Approximate values from a learned model for possibly hypothetical materials:

Calculations on the GaAs₀.₂₅P₀.₇₅–CdS₀.₅Se₀.₅ heterointerface on a (001) InP substrate with ML-HSE06 + SOC (remark: this method failed a lab check) yield a conduction band offset ΔEc (positive if lower in the first layer) of -0.4 eV.
Calculations on the AlAs₀.₆₈₇₅P₀.₃₁₂₅–In₀.₃₁₂₅Ga₀.₆₈₇₅P heterointerface on a (110) GaAs₀.₂₅P₀.₇₅ substrate with ML-HSE06 + SOC (remark: this method failed a lab check) yield a conduction band offset ΔEc (positive if lower in the first layer) of 0.4 eV.
Calculations on the In₀.₇₅Al₀.₁₈₇₅Ga₀.₀₆₂₅P–InAs heterointerface on a (001) InAs substrate with ML-HSE06 + SOC (remark: this method failed a lab check) yield a conduction band offset ΔEc (positive if lower in the first layer) of -0.7 eV.
Calculations on the Al₀.₀₆₂₅In₀.₉₃₇₅P₀.₉₃₇₅Sb₀.₀₆₂₅–Al₀.₃₁₂₅Ga₀.₆₈₇₅As heterointerface on a (001) GaAs substrate with ML-HSE06 + SOC (remark: this method failed a lab check) yield a conduction band offset ΔEc (positive if lower in the first layer) of 0.4 eV.
With ML-HSE06 + SOC, we obtain for the AlAs₀.₂₅P₀.₃₁₂₅Sb₀.₄₃₇₅–GaAs₀.₃₁₂₅Sb₀.₆₈₇₅ heterointerface on a (001) InAs₀.₂₅P₀.₇₅ substrate (remark: this method failed a lab check) a conduction band offset ΔEc (positive if lower in the first layer) of -0.1 eV.
With ML-HSE06 + SOC, we obtain for Hg0.5625Cd0.4375Te/Cd0.1875Mg0.8125Te on Zn0.125Cd0.875Te(001) (remark: this method failed a lab check) a conduction band offset ΔEc (positive if lower in the first layer) of 1.4 eV.
Calculations on the In₀.₅Al₀.₅As–In₀.₁₂₅Ga₀.₈₇₅Sb heterointerface on a (001) GaSb substrate with ML-HSE06 + SOC (remark: this method failed a lab check) yield a conduction band offset ΔEc (positive if lower in the first layer) of 0.2 eV.
Calculations on In0.625Ga0.375As/GaAs0.6875Sb0.3125 on InP(001) with ML-HSE06 + SOC (remark: this method failed a lab check) yield a conduction band offset ΔEc (positive if lower in the first layer) of 0.4 eV.